Estimates for ideal, clean interfaces

Q: What does surrogate r2SCAN+rVV10 give for a tetragonal Pt$_{3}$Ge(101)/cubic Al(111) stack?
A: The work of separation is 3.7 J/m².